Estimates from a network trained on simulations (not first-principles results).

At the ML-r2SCAN+rVV10 level, monoclinic AgAlSSe (Cc) shows a predicted band gap E_g of 2.10 eV. At the ML-r2SCAN+rVV10 level, monoclinic Pt₂Se₂₅Ta₁₅Te₃Y₆ (C2/m) shows a predicted band gap E_g of 0.00 eV.